A machine-learned model estimated all of the following values to approximate the stated functional; they are not calculations or measurements. Some random noise has been added.

For one C atom in place of a host S atom and P on the S sublattice in adjacent positions in the bulk 2H-MoS2 lattice (remark: all defects neutral), the estimated HSE06 pair binding energy is 1.4 eV.
If estimated HSE06 is used for the nearest-neighbour configuration of one Mn atom adsorbed on the sheet and the Ru_W substitutional defect in monolayer WS2, the resulting neutral complex binding energy is about 2.5 eV.
The estimated HSE06 functional places the pair stabilization energy (energy saved by combining two neutral defects into a neutral complex) for a complex of the B monovacancy and the Li_i defect at nearest-neighbour separation in BAs at 2.4 eV.
We report the estimated HSE06 neutral-pair binding energy (positive when the pair is more stable than its separate neutral parts) for the Te-on-O substitution and an interstitial O atom on neighbouring sites in rutile GeO2 as 1.1 eV.
Note on the Zn_i defect and one vanadium atom in an interstitial position in adjacent positions in the SiO2 (P3221) lattice (remark: all defects neutral): defect-pair binding energy with estimated HSE06 is 0.8 eV.
For the neutral-state binding energy for an added Pt atom on top of the layer as a nearest neighbour of a single Fe atom replacing W in monolayer WSe2, the estimated HSE06 value is about 2.7 eV.
Next is one W atom adsorbed on the sheet immediately neighbouring substitutional Na on the Mo site in monolayer MoSe2, where estimated HSE06 puts the neutral complex binding energy at about 5.9 eV.
In the estimated HSE06 description of the V_Ge defect in quartz-type GeO2 after capturing one Cu atom in an interstitial position, the pair binding energy (energy of the isolated neutral defects minus that of the neutral pair) is about 6.9 eV.
Applied to the 1NN complex of Mg at a site normally held by Ga with a vacancy on the Ga sublattice in GaSb (F-43m), estimated HSE06 gives the neutral binding energy (referenced to the two isolated neutral defects, positive if pairing is favoured) as 0.3 eV.
Based on estimated HSE06, the neutral binding energy (referenced to the two isolated neutral defects, positive if pairing is favoured) for one Pt atom in place of a host Cd atom paired with N at a site normally held by Te at nearest-neighbour distance in zinc-blende CdTe is estimated at 0.6 eV.
Entry for the Li interstitial in the first coordination shell of a single F atom replacing N in BN (F-43m) (remark: all defects neutral): estimated HSE06 pairwise binding energy = 1.8 eV.
Evaluating the association energy (energy released on pairing, with all species neutral) for the B_i defect directly beside substitutional Sb on the O site in rutile GeO2 with estimated HSE06 gives 0.1 eV.
According to estimated HSE06, the binding energy (cost of moving the two defects far apart, all species neutral) for the first-neighbour pair formed by substitutional Sb on the Zn site and Cr occupying one Zn site in ZnSe equals 1.10 eV.
Within the estimated HSE06 approximation, the pair dissociation energy (energy needed to split the neutral pair into isolated neutral defects) for substitutional Hf next to the Cr_i defect in diamond takes the value 3.28 eV.
Method: estimated HSE06; property: neutral-pair binding energy; structure: the H_O substitutional defect directly beside the Cl interstitial in In2O3 (Ia-3); value: about 3.1 eV.
